# Machine-learning estimates for real and hypothetical materials (not simulated directly)

Be$_{4}$O$_{7}$Se (F-43m, no. 216) was studied in ML-r2SCAN+rVV10, where its formation energy equals -2.14 eV per atom. Within ML-r2SCAN meta-GGA, Hf$_{5}$N$_{9}$Sc$_{6}$ (R3m, no. 160) is found to have a formation energy of -1.92 eV per atom.